Estimated by a model fitted to DFT

## tetragonal GeO2, I_O-N_O complex
ML-predicted HSE06 results
binding energy for I_O(+1) + N_O(-1) → I_O–N_O(0): 0.75 eV

## bixbyite In2O3, yttrium at an indium site paired with an extra, interstitial hydrogen atom
ML-HSE06 results
binding energy with the Fermi level at the host's own trapped hole's level: 0.1 eV

## m-HfO2, Cd at a site normally held by Hf and Ca on the Hf sublattice side by side
estimated HSE06 results
Fermi-level-dependent binding energy at the conduction band's bottom: -0.71 eV

## monoclinic ZrO2 (P21/c), extra Mn atom between lattice sites in the first coordination shell of substitutional Mg on the Zr site
surrogate HSE06 results
energy released by the reaction Mg_Zr(-2) + Mn_i(+4) → Mg_Zr–Mn_i(+2): 2.88 eV